Estimates, from a fitted model

# ML-estimated highest Raman-active frequency [wavenumbers]; ML-estimated volume per atom [Å³ per atom]; ML-estimated compression modulus [GPa]
GdPPd 264 18.80 107
Tl2AsS3 376 26.7 19.9
Mg2KIO6 746 14.22 61
Ca0.96Fe0.04Cl2 (Pnnm) 264 27.4 27.4
CaMg0.93Mn0.07SiO4 (Pnma) 964 12.33 112
BaNaF3 339 15.58 55
CrKF4 576 14.39 51
CuCsSi2 (P42/mmc) 617 34.4 20.7
Ge0.08Si0.92O2 (P42/mnm) 973 7.97 302
Cs2LiMn0.7Co0.3C6N6 2122 19.00 22.4
IrCaS3 388 18.47 90
TaIn2Mg2PrN6 754 13.25 145
Mg2As0.85P1.15O7 1213 11.13 111
Cu4Sm8Sr5O21 646 13.92 130
TaGe 289 16.71 185
Hg2Sr7 104 44.9 17.7
Fe3GaNa2O8 690 11.51 109
Ni2LaH7 1673 8.13 80
F11Mg2RbSb2 602 15.17 27.2
SbIrSe 254 19.56 148
Si16H8N2O2F2 2016 15.31 30.5
NbBr2O 645 23.0 28.7
LaGa3B4S12 (R32) 904 20.0 45.6
NaC8 1589 10.57 99